* LaCsTeSe [P2$_{1}$/c], absolute temperature 300 K: ML-r²SCAN+rVV10 median mean free path of heat carriers 15.2 nm
* TiGeRuO$_{6}$ [Pmn2$_{1}$], absolute temperature 300 K: ML-r2SCAN median mean free path of heat carriers 49 nm
* SrY$_{2}$O$_{4}$ [P2$_{1}$/c], absolute temperature 300 K: ML-r2SCAN median mean free path of heat carriers 19.9 nm
* ZnScGaZrN4 [P3m1], at 300 K: ML-r2SCAN median mean free path of heat carriers 35.5 nm